Estimates, from a fitted model

Each compound, then its ML-estimated highest phonon frequency [cm-1]
F (Cmce), 1147
Ti2B, 614
Mg4Ga2S, 326
Ca3Nb2ZnO9, 811
CsK2H6N3, 2919
Sr2KI0.92Br0.08O6, 721
Al5Ba5O14, 846
MgNi2Cl6, 387
TlMgCl3, 304
Cu2TeS3, 366
Cs3VO4, 833
Nb0.24Bi0.76O2, 803
Li3ErCl6, 323
Lu2As2C3Br3O11, 1644
NbNa(PS3)2 (P2/c), 593
CsAlSe2O8 (C2/m), 1001
HoGaSi, 337
EuCoO3, 630
NbGaCu2RuO8, 833
ZnN4O10, 1769
RbBrF4, 540
K2NaMn(CN)6, 2091
Dy2Ru2O7, 697
Lu0.92Pr0.08H1.96N0.02, 1246
Mn2As2Se5S, 327
RbNa(NH2)2, 3053
MnBrF6, 647
KAg11F17, 436
CuBi2S4, 310
Sc2Ga4S9, 422
Mn4P2O9, 1080
Ce3AlSn, 216